According to ML-r2SCAN, Zr2CoIn3 (space group P63/mmc) has a ρ·λ of 33.5 ×10⁻¹⁶ Ω m². According to ML-r2SCAN, hexagonal Cr₄MnInBi₂ (space group P6̄m2) has a ρ·λ of 27.4 ×10⁻¹⁶ Ω m². According to ML-r2SCAN, trigonal SrMgNi₂Ge₂ (space group P3̄m1) has a ρ·λ of 13.7 ×10⁻¹⁶ Ω m². According to ML-r2SCAN, YPd2Ge (space group Pnma) has a ρ·λ of 32.5 ×10⁻¹⁶ Ω m². At the ML-r2SCAN level, Sr2Mg4In3Ge (space group P-4m2) shows a ρ·λ of 17.6 ×10⁻¹⁶ Ω m². At the ML-r2SCAN level, Pd4Ni3Sb2 (space group C2/m) shows a ρ·λ of 11.9 ×10⁻¹⁶ Ω m². At the ML-r2SCAN level, NiRhO3 (space group R-3) shows a ρ·λ of 41.4 ×10⁻¹⁶ Ω m². At the ML-r2SCAN level, Zr4NbC4 (space group I4/m) shows a ρ·λ of 15.7 ×10⁻¹⁶ Ω m². According to ML-r2SCAN, tetragonal BaPd₉Bi₂ (space group P4/mmm) has a ρ·λ of 31.4 ×10⁻¹⁶ Ω m². According to ML-r2SCAN, CuZn15 (space group P-6m2) has a ρ·λ of 12.6 ×10⁻¹⁶ Ω m². At the ML-r2SCAN level, tetragonal SrSc₄Ag₅ (space group P4/mmm) shows a ρ·λ of 13.4 ×10⁻¹⁶ Ω m². At the ML-r2SCAN level, tetragonal HgPd₂Au (space group P4/mmm) shows a ρ·λ of 12.9 ×10⁻¹⁶ Ω m². At the ML-r2SCAN level, monoclinic YSi₁₁Tc₂Sn₃ (space group C2) shows a ρ·λ of 50.6 ×10⁻¹⁶ Ω m². According to ML-r2SCAN+rVV10, monoclinic In₂GaBi (space group P2₁/m) has a ρ·λ of 11.7 ×10⁻¹⁶ Ω m². At the ML-r2SCAN level, orthorhombic ScPtCa (space group Pnma) shows a ρ·λ of 22.8 ×10⁻¹⁶ Ω m². At the ML-r2SCAN level, cubic AgMg₄In (space group F4̄3m) shows a ρ·λ of 17.4 ×10⁻¹⁶ Ω m².